Machine-learning estimates, not calculations

We ran estimated HSE06 on a complex of Be at a Si site and a Mn atom at an interstitial site in beta-Si3N4 (remark: shallow levels aren't counted) and found that its -1/-2 level, VBM-referenced is 4.8 eV. When Cu substituting for Ga next to a Cl_i interstitial in zinc-blende GaAs is calculated with ML-predicted HSE06, the binding energy at E_F = the conduction band's bottom is -0.13 eV. When Al on Si's site next to interstitial Cl in orthorhombic Si2N2O is calculated with ML-predicted HSE06 (remark: shallow levels aren't counted), the E_C − ε(-1/-2) is 3.08 eV. We ran ML-predicted HSE06 on Fe on C's site next to a vacancy of C in 4H-SiC and found that its binding energy associated with Fe_C(+1) + v_C(+2) → Fe_C–v_C(+3) is 0.51 eV.